Estimates for ideal, clean interfaces

{"compound": "interface between Ti(0001) and Nb-terminated Nb2AlC(0001)", "method": "ML-r2SCAN+rVV10", "remark": "this method has passed no lab check, and failed one on pairs that react", "ideal work of separation (W_sep) [J/m^2]": 4.9}
{"compound": "Nb6C5(11-1) (C2/m)/Ti2O(10-10) (P-3m1) interface", "method": "ML-r2SCAN+rVV10", "separation work [J/m^2]": 4.7}
{"compound": "Ti6O(0001) (P-31c)/Ru(0001) (P63/mmc) interface", "method": "ML-r2SCAN+rVV10", "separation work [J/m^2]": 5.8}
{"compound": "P-3m1 PtSe2(0001) on P213 CoSi(111)", "method": "ML-r2SCAN+rVV10", "separation work [J/m^2]": 2.2}
{"compound": "Fm-3m Ir(100) on P-31m CaSb2O6(10-11)", "method": "ML-r2SCAN+rVV10", "remark": "this method failed a lab check: work of separation", "separation work [J/m^2]": 2}
{"compound": "Fd-3m HfW2(100) on P-1 HfZrO4(001) [baddeleyite (001)]", "method": "ML-r2SCAN+rVV10", "remark": "this method failed a lab check: work of separation", "separation work [J/m^2]": 3}
{"compound": "Pt3Ge(112) (I4/mcm)/Mo(110) (Im-3m) interface", "method": "ML-r2SCAN+rVV10", "separation work [J/m^2]": 4.7}
{"compound": "R-3m CsICl2(10-11) on F-43m BP(110)", "method": "ML-r2SCAN+rVV10", "separation work [J/m^2]": 0.9}
{"compound": "interface between Y(0001) and Al-terminated Ta2AlC(0001)", "method": "ML-r2SCAN+rVV10", "remark": "this method has passed no lab check, and failed one on pairs that react", "ideal work of separation (W_sep) [J/m^2]": 3}
{"compound": "Sb(0001) on LiCl(110) (rock salt structure)", "method": "ML-r2SCAN+rVV10", "remark": "this method failed a lab check: a work of adhesion's change between two substrates", "ideal work of separation (W_sep) [J/m^2]": 0.2}
{"compound": "VH2(111) (Fm-3m)/NbP(103) (I41md) interface", "method": "ML-r2SCAN+rVV10", "separation work [J/m^2]": 2.1}
{"compound": "LuRh2(100) (Fd-3m)/TiSi(110) (Pnma) interface", "method": "ML-r2SCAN+rVV10", "separation work [J/m^2]": 3.7}
{"compound": "I4/mcm Ta2B(001) on Fm-3m NaCl(100)", "method": "ML-r2SCAN+rVV10", "remark": "this method failed a lab check: work of separation", "separation work [J/m^2]": 0.4}
{"compound": "SnSe2(0001) (P-3m1)/OsSb2(010) (Pnnm) interface", "method": "ML-r2SCAN+rVV10", "separation work [J/m^2]": 0.3}
{"compound": "Fd-3m NdPt2(100) on P4/nmm BiOF(001)", "method": "ML-r2SCAN+rVV10", "remark": "this method failed a lab check: work of separation", "separation work [J/m^2]": 1.5}
{"compound": "interface between Nb(110) and Li2SiO3(100)", "method": "ML-r2SCAN+rVV10", "remark": "this method failed a lab check: a work of adhesion's change between two substrates", "ideal work of separation (W_sep) [J/m^2]": 0.7}
{"compound": "I-42d ZnCN2(110) on R-3m CsICl2(11-20)", "method": "ML-r2SCAN+rVV10", "separation work [J/m^2]": 0.2}
{"compound": "MgB2(10-10) (P6/mmm)/Mg2Ge(110) (Fm-3m) interface", "method": "ML-r2SCAN+rVV10", "remark": "this method failed a lab check: work of separation", "separation work [J/m^2]": 2.5}
{"compound": "interface between AgMg(110) and MgSiN2(100)", "method": "ML-r2SCAN+rVV10", "remark": "this method failed its lab check", "ideal work of separation (W_sep) [J/m^2]": 1.7}
{"compound": "LaPt2(100) (Fd-3m)/FePt(101) (P4/mmm) interface", "method": "ML-r2SCAN+rVV10", "separation work [J/m^2]": 2.9}
{"compound": "AuSn4(001) (Ccce)/YI3(0001) (R-3) interface", "method": "ML-r2SCAN+rVV10", "remark": "this method failed a lab check: work of separation", "separation work [J/m^2]": 0.2}
{"compound": "Co2FeAl(111) (Fm-3m)/CuAu(110) (P4/mmm) interface", "method": "ML-r2SCAN+rVV10", "separation work [J/m^2]": 3.2}
{"compound": "TiAl(101) on TaN(10−10) (tungsten carbide structure)", "method": "ML-r2SCAN+rVV10", "remark": "this method has passed no lab check, and failed one on pairs that react", "ideal work of separation (W_sep) [J/m^2]": 3}
{"compound": "I4/mcm Mo5Si3(110) on Fm-3m K2SnCl6(100)", "method": "ML-r2SCAN+rVV10", "remark": "this method failed a lab check: work of separation", "separation work [J/m^2]": 0.7}